| Compound | Space group | Case | Method | Result |
|---|---|---|---|---|
| intermetallic YZrCo4 | F-43m, no. 216 | (1 1 0) surface plane | ML-DFT-r2SCAN | r²SCAN adsorption energy of O -2.7 eV |
| magnesium rhodium telluride (MgRh5Te) | P4/mmm, no. 123 | (1 1 2) surface plane | an ML model of the study of adsorption in HSE06 (starting from r²SCAN's structures) | ΔE_H* (HSE06) -0.9 eV |
| intermetallic ScBa2Pt | Cmcm, no. 63 | (1 3 1) surface plane | ML-DFT-r2SCAN | r²SCAN adsorption energy of O -3.2 eV |
| zinc platinum rhenium oxide (ZnPt2Re3O12) | Cmm2, no. 35 | (1 0 0) surface plane | ML-DFT-r2SCAN | r2SCAN Ead(H2O) -1.2 eV |
| hafnium gallium carbide (Hf2Ga2C) | P63/mmc, no. 194 | (10-12) surface plane | an ML model of the study of adsorption in HSE06 (starting from r²SCAN's structures) | ΔE_N* (HSE06) -1.8 eV |
| Ge2Sb4Te3 | P-3m1, no. 164 | (0001) surface plane | an ML model of the study of adsorption in HSE06+D4 (starting from r²SCAN's structures) | ΔE_H* (HSE06+D4) 0.9 eV |
| intermetallic TaZr | Pm-3m, no. 221 | (1 1 0) surface plane | ML-BEEF-vdW, on RPBE's structures | ΔE_ads of H* (DFT, BEEF-vdW) -0.9 eV |
| intermetallic ScBaGa | Cmcm, no. 63 | (1 3 0) surface plane | ML-BEEF-vdW, on RPBE's structures | E_ads of CO (BEEF-vdW) -1.9 eV |
| scandium aluminum cobalt carbide (Sc5Al6CoC10) | P4mm, no. 99 | (0 0 1) surface plane | ML-DFT-r2SCAN | r2SCAN Ead(OOH) 2.1 eV |
| yttrium scandium nitride (YSc3N2) | P-1, no. 2 | (0 0 1) surface plane | an ML model of the study of adsorption in HSE06 (starting from r²SCAN's structures) | ΔE_S* (HSE06) -3.9 eV |
| V2C3O8 | C2/m, no. 12 | (1 0 0) surface plane | an ML model of the study of adsorption in HSE06 (starting from r²SCAN's structures) | NH3 adsorption energy (HSE06) -1.0 eV |
| intermetallic PrCu2Sn2 | P4/nmm, no. 129 | (1 0 2) surface plane | ML-RPBE | E_ads(O) from RPBE -0.6 eV |
| Ag5PbP | I4/mmm | (001) surface | ML-RPBE | E_ads(H) from RPBE 0.4 eV |
| intermetallic AgSn | P63/mmc, no. 194 | (11-22) surface plane | ML-RPBE | E_ads(N) from RPBE 1.6 eV |
| intermetallic CaYGa4 | P6/mmm, no. 191 | (11-21) surface plane | ML-DFT-r2SCAN | r²SCAN adsorption energy of F -2.3 eV |
| intermetallic Sc4Ru3Pt | R-3m, no. 166 | (10-14) surface plane | ML-DFT-r2SCAN | r²SCAN adsorption energy of O -2.3 eV |